Estimated by a model fitted to DFT

Fm-3m La(111) on Fm-3m Co(110); estimated r2SCAN+rVV10; separation work: 3.74 J/m2
Al₃Sc (111)/InTaO₄ (010); estimated r2SCAN+rVV10 (remark: this method failed a lab check: a work of adhesion's change between two substrates); ideal work of separation (W_sep): 2.02 J/m2